Predictions of a model fitted to DFT for materials that may not exist (not simulated directly):

formula, space group, case, functional, remark, result
rubidium silver selenide (RbAg3Se2), Cmmm, Cd replacing Ag (Cd_{Ag}), ML-r2SCAN with HSE06 band edges, further charges may be stable, (0/+1) thermodynamic transition level above the valence band edge 0.8 eV
iron aluminum boride (Fe2AlB2), I4_1/amd, (112) face, "ML-BEEF-vdW, on RPBE's structures", -, adsorption energy ΔE_O calculated with the BEEF-vdW functional -1.0 eV
Er5Si3/Ge(001) interface, -, -, ML-r2SCAN with HSE06 band edges, this method failed a lab check; 4f levels left out, n-type Schottky barrier 0.3 eV
Zr4AlNi3Bi8, P21/m, -, ML-PBEsol, -, bulk elastic modulus 67 GPa
Cu2CdSiTe4(001) on cubic SrZrO3(100), -, -, ML-r2SCAN+rVV10 with HSE06 band edges, -, valence-band offset (Cu2CdSiTe4 minus SrZrO3) 1.8 eV
KSc4O6, P21/m, -, ML-r2SCAN+U, -, bulk elastic modulus 104 GPa
potassium yttrium copper telluride (KY10CuTe16), P4/nbm, -, ML-r2SCAN+rVV10, -, "average LTC at 300 K excluding isotope scattering, from r2SCAN Boltzmann transport calculations 1.3 W m⁻¹ K⁻¹"
zinc zirconium niobium oxide (ZnZrNb2O8), P2, In replacing Zn (In_{Zn}), ML-r2SCAN with HSE06 band edges, further charges may be stable, (0/+1) thermodynamic transition level above the valence band edge 4.1 eV
CdKSbTe3, P2_1/m, "Ba replacing K (Ba_{K}), optimal growth conditions for forming the defect", ML-r2SCAN+rVV10 with HSE06 band edges, further charges may be stable, ΔH_f (E_F = E_VBM + E_g/2) 0.2 eV
Rb5CrBr2Cl6, Cmmm, -, ML-r2SCAN+U, -, hole effective mass 10 m0
copper tantalum fluoride (CuTa2F12), P-1, -, ML-r2SCAN+U, -, effective mass of electrons 35 m0
monolayer arsenene on Zn(10-10), -, -, ML-r2SCAN+rVV10, -, rigid work of separation 0.4 J m⁻²
Ir-Au-Zn compound IrAu5Zn6, C2/m, (311) face, ML-RPBE, -, RPBE adsorption energy of OH 0.2 eV
Ti-Pd-Cu compound Ti4PdCu, P4/mmm, -, ML-r2SCAN, -, bulk elastic modulus 144 GPa
BaSr2Cu4, Immm, "Cu migration by the interstitial mechanism, path: the easiest", ML-r2SCAN on a learned potential's paths, -, migration energy 0.3 eV
glassy (Sn0.67Ge0.33)O2, -, -, ML-r2SCAN+rVV10, a learned potential made the glass, ρ 5.8 g/cm^3
glassy Si22.1Sr13Zr8.2O23.3N33.5, -, -, ML-r2SCAN+rVV10, a learned potential made the glass, ρ 4.0 g/cm^3
lanthanum rhodium carbide (La3RhC4), Immm, -, ML-r2SCAN, -, ΔE_f -0.4 eV atom⁻¹
Ba-In-Bi compound Ba2InBi2, Immm, -, ML-r2SCAN+rVV10, -, rigidity modulus 17 GPa
NP3Se3Y8(01-18) slab, R-3m, -, ML-r2SCAN, -, surface energy γ 0.7 J m⁻²
Y6Sb5S, P6422, -, ML-PBEsol, -, predicted E_g 0.0 eV
Ba4Cu2Ir2N11Zr8, P-1, -, ML-r2SCAN, -, predicted E_g 0.0 eV
Ru2B3/In2AsP(001) interface, -, -, ML-r2SCAN, -, γ_int 1.2 J m⁻²
potassium gold selenide (KAuSe2), P4/mbm, 300 K, ML-r2SCAN+rVV10, -, isotopically pure lattice thermal conductivity 3.2 W m⁻¹ K⁻¹
aluminum hafnium molybdenum oxide (AlHfMo3O8), P6_3mc, -, ML-r2SCAN+U, -, predicted E_g 3.0 eV
BaMgAsF, P4/nmm, Co on Mg's site, ML-DD-RSH-CAM, further charges may be stable, (-1/0) thermodynamic transition level above the valence band edge 1.8 eV
Zn-Fe-Pt compound Zn3Fe10Pt27, C2/m, -, ML-PBEsol, -, rigidity modulus 87 GPa
Fe(110) contact to RuS2(100), -, -, ML-r2SCAN+rVV10 with HSE06 band edges, this method failed a lab check, n-type Schottky barrier 0.1 eV
glassy Al-La-Hf-Sr-O (cation ratio Al:La:Hf:Sr = 43:24:18:15), -, -, ML-r2SCAN, a learned potential made the glass, ε_s 15
Pb(001) deposited on Sn-ended SrSnO3(010), -, -, ML-r2SCAN+rVV10 with HSE06 band edges, -, n-type Schottky barrier 0.7 eV
O3PbS, P321, -, ML-r2SCAN, -, ΔE_f -1.3 eV atom⁻¹
BiCuI2S, P-3m1, -, ML-r2SCAN+rVV10, -, ΔE_f -0.4 eV atom⁻¹